Formula & Symmetry & Case & Method & Remark & Result \\
\hline
LiHF2 & R-3m & - & ML-HSE06 & - & predicted energy gap 10.4 eV \\
Mn3ClF5 & Cm & (001) surface, from the bulk band edges & ML-r²SCAN & - & ionization energy 6.5 eV \\
Ir0.6Sc0.4O1.8/Si & - & - & ML-r2SCAN with hybrid band edges & a learned potential made the glass; this method failed a lab check & conduction band lineup (Ir0.6Sc0.4O1.8 measured from Si) 0.8 eV \\
SmCoSi2 & Cmmm, no. 65 & - & ML-r²SCAN & - & bare plasma frequency ωpl 3.8 eV \\
BaTeSe3 (111) surface & P21/c, no. 14 & - & ML-r2SCAN+rVV10 & - & ionization energy 5.0 eV \\
trigonal Ta2C(01-11)/rhombohedral GeSb2Te4(0001) & - & - & ML-r2SCAN+rVV10 with HSE06 band edges & this method failed a lab check & Schottky barrier to the conduction band -0.1 eV \\
PdSi/AlN(0001) & - & - & ML-r2SCAN with HSE06 band edges & this method failed a lab check & Schottky barrier to the conduction band 2.7 eV \\
Sc5Ga4Co4As2O18 & P4/mmm, no. 123 & - & ML-r²SCAN & - & predicted energy gap 0.0 eV \\
tetragonal Nb5Si3(101)/orthorhombic BaCu2Se2(100) stack & - & - & ML-r2SCAN+rVV10 & this method failed a lab check & ideal work of separation 2.7 J m⁻² \\
Sr3TaP3O (001) surface & Pnma, no. 62 & - & ML-r2SCAN+rVV10 & - & ionization energy 3.9 eV \\
Li2AcInSe4 & Ama2 & - & ML-HSE06 & - & electronic dielectric constant 5.5 \\
PbHf0.75Ti0.25O3/LaSc0.75Lu0.25O3, pseudomorphic on PrScO3(001) & - & - & an ML model of a dielectric-dependent hybrid + spin-orbit coupling & this method failed a lab check & valence band lineup (PbHf0.75Ti0.25O3 measured from LaSc0.75Lu0.25O3) 0.6 eV \\
amorphous Sc73Si27 oxide & - & - & ML-r²SCAN & a learned potential made the glass & predicted band gap (tail states included) 4.2 eV \\
Ba2PaO4 & Pbam, no. 55 & - & ML-r²SCAN & - & predicted energy gap 0.0 eV \\
TcSi2 & P63/mmc & (10-12) surface & ML-GGA-PBEsol & - & specific surface energy 1.8 J m⁻² \\
MoS2 & P63/mmc & Co on Mo's site & an ML model of the study of a defect (r2SCAN+rVV10, against HSE06's band edges) & further charges may be stable & formation energy of the defect with the Fermi level at mid-gap, under growth conditions that favour it 2.7 eV \\
TcClF3 & P4/mmm, no. 123 & - & ML-r2SCAN+rVV10 & - & effective mass of holes 4 m₀ \\
RuIrZn & I4mm & neutral Zn vacancy, Zn-rich & ML-r²SCAN & - & ΔEf 1.6 eV \\
Si0.9Mg0.1O1.9/MoTe2 monolayer & - & - & ML-r2SCAN with hybrid band edges & a learned potential made the glass; this method failed a lab check & conduction band lineup (Si0.9Mg0.1O1.9 measured from MoTe2) 2.3 eV \\
ZrPt3 on BAs(001) & - & - & ML-r²SCAN & - & interface energy 1.1 J m⁻² \\
a-Ni-W (37 at.% W, balance Ni) & - & - & ML-r²SCAN & a learned potential made the glass & energy of formation 0.2 eV atom⁻¹ \\
Sc3Au6Cd (10-1) surface & P21/m, no. 11 & - & ML-r²SCAN & - & specific surface energy 1.2 J m⁻² \\
ScTi6CrO8 (10-10) surface & P63/mmc, no. 194 & - & ML-r²SCAN & - & work function 3.3 eV \\
cubic YPt3(111)/cubic Fe3Al(100) stack & - & - & ML-r2SCAN+rVV10 & this method failed a lab check & ideal work of separation 3.9 J m⁻² \\
BiIn2Se4 & Imma, no. 74 & - & ML-r2SCAN+rVV10 & - & E_form -0.5 eV atom⁻¹ \\
Lu3InO (10-10) surface & P-6, no. 174 & - & ML-r²SCAN & - & specific surface energy 1.1 J m⁻² \\
NaMg4SbO7 & P63mc, no. 186 & - & ML-r²SCAN & - & static dielectric constant κ 10 \\
Cu2(PO4)F & P21/m, no. 11 & - & ML-HSE06 & - & predicted energy gap 3.9 eV \\
molybdenum (Mo) & - & dilute Ti impurity & ML-r²SCAN & - & heat of solution with respect to the pure elemental solute -1.0 eV \\
Zr3RhIr2 & Immm & - & ML-r²SCAN & - & bare plasma frequency ωpl 4.4 eV \\
Lu5Si3/CdZnTe2(001) & - & - & ML-r²SCAN & - & interface energy -0.2 J m⁻² \\
non-crystalline zirconium silicon germanium boron oxide (Zr0.34Si0.34Ge0.19B0.13O1.935) & - & - & ML-r2SCAN+rVV10 & a learned potential made the glass & energy of formation -2.9 eV atom⁻¹ \\